These calculated values have been blurred a little, so none is exact

At the approximate r²SCAN level, Mg interstitial migration in ordered zincblende SiGe (No. 216) (2+ charge state) shows a migration barrier (in all three dimensions) of 1.07 eV.
At the approximate HSE06 level, the complex formed by the H interstitial and a S dopant on a C site in 4H-SiC shows a binding energy (positive if they attract) (Fermi level at the conduction band's bottom) of 1.15 eV.
At the approximate HSE06 level, the complex formed by a S monovacancy and a Re dopant on a W site in 2H-WS2 (No. 194) shows a transition level above valence band (+1/0) of -0.16 eV.
At the approximate HSE06 level, the complex formed by an O monovacancy and a Hf monovacancy in baddeleyite-type HfO2 (remark: the host may rearrange around v_Hf–v_O(0); the host may rearrange around v_Hf(0)) shows a binding energy (positive if they attract) (between neutral defects) of 6.25 eV.
At the approximate HSE06 level, the complex formed by an O monovacancy and an O monovacancy in sinoite (Si2N2O) shows a binding energy (positive if they attract) (v_O(-1) + v_O(0) → v_O–v_O(-1)) of 1.03 eV.
At the approximate HSE06 level, Ga on Si's site next to interstitial H in alpha-quartz SiO2 (P3221) shows a transition level above valence band (0/-2) of 5.91 eV.
According to approximate HSE06, the complex formed by a Si dopant on a B site and a Si dopant on a B site in BN (No. 216) has a binding energy (positive if they attract) (Si_B(-1) + Si_B(+1) → Si_B–Si_B(0)) of 1.95 eV.
At the approximate HSE06 level, N on O's site next to a vacancy of O in monoclinic ZrO2 (P21/c) shows a transition level above valence band (+1/0) of 3.5 eV.
According to approximate HSE06, the complex formed by an O monovacancy and a Zr dopant on a Sc site in C-type Sc2O3 has a transition level above valence band (+2/+1) of 4 eV.
At the approximate r²SCAN level, diffusion of the N_Se-V_Se complex in bulk 2H-WSe2 (No. 194) (1- charge state) shows a migration barrier (within the (0 0 1) plane) of 2.93 eV.
According to approximate HSE06, the complex formed by an O monovacancy and a Hf monovacancy in zircon-type HfSiO4 (remark: v_Hf–v_O(-4) may not be converged) has a transition level below conduction band (-3/-4) of 2.65 eV.
At the approximate HSE06 level, Fe on Ga's site next to Ge on Ga's site in β-Ga2O3 (C2/m) shows a transition level above valence band (+1/0) of 3.06 eV.
At the approximate HSE06 level, Zn on Si's site next to interstitial Ni in diamond cubic Si (Fd-3m) shows a binding energy (positive if they attract) (between neutral defects) of 1.32 eV.
According to approximate HSE06, the complex formed by the H interstitial and a Sr dopant on a Hf site in ZrHfO4 (No. 7) (an ordered alloy) (remark: the host may rearrange around Sr_Hf–H_i(+2); the host may rearrange around Sr_Hf–H_i(+1)) has a transition level above valence band (+2/+1) of 0.25 eV.
At the approximate HSE06 level, antisite Zn on the Ga sublattice in ZnGaInO4 (No. 10) (an ordered alloy) shows a transition level below conduction band (+1/0) of 2.66 eV.
According to approximate HSE06, Ni interstitial migration in wurtzite AlN (No. 186) (2+ charge state, unpaired electrons: 2) has a migration barrier (within the (0 0 1) plane) of 1.93 eV.
At the approximate HSE06 level, Mo interstitial migration in wurtzite ZnO (No. 186) (4+ charge state, unpaired electrons: 2) (remark: In r2SCAN a form with the displaced host atom further from the guest, or the host further rearranged, lies up to 0.8 eV below the lowest compact form) shows a migration barrier (within the (0 0 1) plane) of 1.76 eV.
At the approximate HSE06 level, the complex formed by a P dopant on a Te site and a Ga dopant on a Cd site in cubic CdTe shows a binding energy (positive if they attract) (between neutral defects) of 2.19 eV.
According to approximate HSE06, an Ag dopant on a Zn site in zincblende ZnS has a transition level above valence band (+1/0) of -0.16 eV.
At the approximate r²SCAN level, Se migration by the vacancy mechanism in GaAs (F-43m) (zinc-blende, on As's site, paired with a vacancy of As, charge -2) shows a migration barrier (in all three dimensions) of 3.12 eV.
At the approximate HSE06 level, Ga on Ge's site next to Si on Ge's site in diamond-cubic Ge (Fd-3m) shows a binding energy (positive if they attract) (Fermi level at the conduction band's bottom) of 0.17 eV.
According to approximate r²SCAN, Sb migration by the interstitial mechanism in LiTaO3 (R3c) (rhombohedral, charge +3) has a migration barrier (within the (0 0 1) plane) of 4 eV.
According to approximate HSE06, interstitial F next to interstitial F in CaF2 (Fm-3m) has a binding energy (positive if they attract) (F_i(0) + F_i(0) → F_i–F_i(0)) of -0.31 eV.
At the approximate HSE06 level, Si on Ga's site next to interstitial H in CuAu-I ordered InGaAs2 (P-4m2) (an ordered alloy) shows a binding energy (positive if they attract) (Fermi level at mid-gap) of -0.29 eV.